Q: What does ML-r2SCAN give for YRh2Ga2 [I4/mmm, #139]?
A: The imaginary part of the dielectric constant due to interband transitions at 1.5 eV is 19.2.

Q: What does ML-r2SCAN give for PdMo2Ge2 [I4/mmm, #139]?
A: The imaginary part of the dielectric constant due to interband transitions at 1.5 eV is 29.7.

Task: estimate the ML-r2SCAN result for Mg5ZnGa6 [Immm, #71].
Answer: imaginary part of the dielectric constant due to interband transitions at 1.5 eV 19.9

Task: estimate the ML-r2SCAN result for RhZrAg2Ge4 [P4mm, #99].
Answer: imaginary part of the dielectric constant due to interband transitions at 1.5 eV 32.5

Q: What does ML-r2SCAN give for CuVGa [P63/mmc, #194]?
A: The imaginary part of the dielectric constant due to interband transitions at 1.5 eV is 27.4.

Q: What does ML-r2SCAN give for In5P4S [I4/m]?
A: The imaginary part of the dielectric constant due to interband transitions at 1.5 eV is 1.53.

Task: estimate the ML-r2SCAN result for Y2MgGaC [P4/mmm].
Answer: imaginary part of the dielectric constant due to interband transitions at 1.5 eV 12.8

Q: What does ML-r2SCAN give for Sr2CeGe4Ir5 [P3m1]?
A: The imaginary part of the dielectric constant due to interband transitions at 1.5 eV is 20.8.

Task: estimate the ML-r2SCAN result for Mg3Hf [Pm-3m, #221].
Answer: imaginary part of the dielectric constant due to interband transitions at 1.5 eV 23.3

Task: estimate the ML-r2SCAN result for ZrRhP [P21/m, #11].
Answer: imaginary part of the dielectric constant due to interband transitions at 1.5 eV 25.6

Q: What does ML-r2SCAN give for Pt2CuTi4 [R-3m, #166]?
A: The imaginary part of the dielectric constant due to interband transitions at 1.5 eV is 28.1.

Q: What does ML-r2SCAN give for La6PSe5 [C2/m, #12]?
A: The imaginary part of the dielectric constant due to interband transitions at 1.5 eV is 1.33.

Q: What does ML-r2SCAN give for HoGa4Rh8 [I4/mmm, #139]?
A: The imaginary part of the dielectric constant due to interband transitions at 1.5 eV is 33.9.

Task: estimate the ML-r2SCAN result for TaB5As3 [C2/m, #12].
Answer: imaginary part of the dielectric constant due to interband transitions at 1.5 eV 11.5

Q: What does ML-r2SCAN give for MgMoB4 [P6/mmm]?
A: The imaginary part of the dielectric constant due to interband transitions at 1.5 eV is 19.8.

Q: What does ML-r2SCAN give for Sr2Ni3Ru2 [Cmcm, #63]?
A: The imaginary part of the dielectric constant due to interband transitions at 1.5 eV is 26.2.